Learned estimates of DFT results for real and hypothetical materials:

formula	symmetry	theory	result
CrO₄RhZn	Imma	ML-r2SCAN+U	predicted band-gap energy (incl. SOC) 1.71 eV
Al4GaCu3Ni6Pd2	P-4m2	ML-DFT (r2SCAN)	lowest-energy plasmon 16.2 eV
AlBO₃	R3̄c	ML-r2SCAN+U	E_ZPE 115 meV per atom
AgCuF₆Rh	P312	ML-r2SCAN+U shifted to the HSE06 gap	ordinary refractive index at 589 nm 1.89